{"compound": "Ge52As48 glass (at.%)", "method": "ML-HSE06", "remark": "a learned potential made the glass", "estimated energy gap excluding band tails [eV]": 1.6}
{"compound": "TaB2 on top of AlGaAs2(001)", "method": "ML-r²SCAN with HSE06 band edges", "remark": "this method failed a lab check", "ΦBn [eV]": 0.8}
{"compound": "amorphous Bi62La32Mg6 oxide", "method": "ML-r²SCAN+rVV10", "remark": "a learned potential made the glass", "tensile modulus [GPa]": 48}
{"compound": "Pnma Na2S5(110) on P41212 SiO2(001)", "method": "ML-r²SCAN+rVV10 with HSE06 band edges", "Ev(Na2S5) - Ev(SiO2) [eV]": 3.7}
{"compound": "Cs4GeAs2", "space_group": "R-3m, no. 166", "system": "germanium monovacancy (VGe)", "method": "ML-HSE06", "remark": "further charges may be stable", "trap level Et − Ev (1+/0) [eV]": 0.6}
{"compound": "TiRu2", "space_group": "P-3m1, no. 164", "system": "(02-21) slab", "method": "ML-r2SCAN", "E_vac − EF [eV]": 4.2}
{"compound": "KCeP4O12", "space_group": "P21/c", "method": "ML-r²SCAN+U", "bulk modulus B0 [GPa]": 45}
{"compound": "β-(AlxGa1−x)2O3 (x = 0.375)/β-AlxIn1−xGaO3 (x = 0.5) heterojunction, pseudomorphic on β-In0.25Ga1.75O3(010)", "method": "an ML model of a dielectric-dependent hybrid+SOC", "remark": "this method failed a lab check", "Ev(β-Al0.75Ga1.25O3) - Ev(β-Al0.5In0.5GaO3) [eV]": -0.1}
{"compound": "ordered Cs0.5Rb0.5O3", "space_group": "I4/mcm, no. 140", "system": "rubidium self-interstitial (Rb_{i})", "method": "ML-DD-RSH-CAM", "remark": "further charges may be stable", "trap level Et − Ev (0/1-) [eV]": 5.0}
{"compound": "NbTe2Mo3O12", "space_group": "C2, no. 5", "method": "ML-r²SCAN+U", "bulk modulus B0 [GPa]": 68}
{"compound": "TlMoS2", "space_group": "P63/mmc", "system": "(0001) surface", "method": "ML-r2SCAN", "surface formation energy [J/m2]": 0.2}
{"compound": "YTi4Fe2", "space_group": "I4/mmm, no. 139", "method": "ML-r2SCAN", "elastic shear modulus [GPa]": 42}